# Learned estimates of DFT results (not first-principles results)

At the ML-r²SCAN level, Sr₁₀LiAl₃SbP₉ (Pnma) shows a predicted derivative of the smallest direct gap with respect to ln V of 0.8 eV.
According to ML-r²SCAN, Ti₆SiCl₁₄ (Cmce) has a predicted derivative of the smallest direct gap with respect to ln V of 0.6 eV.
At the ML-r²SCAN level, NaIn₅Se₈ (P4/mmm) shows a predicted derivative of the smallest direct gap with respect to ln V of -2.5 eV.
At the ML-r²SCAN level, Sr₃ZrSn₂O₉ (P3̄m1) shows a predicted derivative of the smallest direct gap with respect to ln V of -11.2 eV.
At the ML-r2SCAN+rVV10 level, C₁₄H₂₈N₄O₁₈S₂Ta₂ (P1̄) shows a predicted derivative of the smallest direct gap with respect to ln V of 0.4 eV.
According to ML-r²SCAN, SrAgScO₃ (C2/m) has a predicted derivative of the smallest direct gap with respect to ln V of -0.9 eV.
At the ML-r²SCAN level, SrPdV₂O₇ (P1̄) shows a predicted derivative of the smallest direct gap with respect to ln V of 0.7 eV.
According to ML-r²SCAN, CsRb₃Cu₄Te₄S₉O₃ (Pbca) has a predicted derivative of the smallest direct gap with respect to ln V of 0.6 eV.
At the ML-r2SCAN+rVV10 level, HgBeS₂ (Cm) shows a predicted derivative of the smallest direct gap with respect to ln V of -2.1 eV.
According to ML-r2SCAN+U, Al₇V₇GaAuF₄₈ (Cmmm) has a predicted derivative of the smallest direct gap with respect to ln V of 0.3 eV.
According to ML-r²SCAN, KTb₂CuS₄ (Cmcm) (remark: 4f levels left out) has a predicted derivative of the smallest direct gap with respect to ln V of 1.8 eV.
According to ML-r²SCAN, RhBiS (Pca2₁) has a predicted derivative of the smallest direct gap with respect to ln V of -0.9 eV.
According to ML-r²SCAN, K3Pt(NO3)F6 (P63/mmc) has a predicted derivative of the smallest direct gap with respect to ln V of -0.3 eV.
According to ML-r2SCAN+U, Sr2Fe3O8 (P-1) has a predicted derivative of the smallest direct gap with respect to ln V of 0.3 eV.
At the ML-r²SCAN level, CaY₂SnO₆ (R3) shows a predicted derivative of the smallest direct gap with respect to ln V of -6.1 eV.
At the ML-r2SCAN+U+rVV10 level, RbTiVSnI₉ (P4mm) shows a predicted derivative of the smallest direct gap with respect to ln V of 1.0 eV.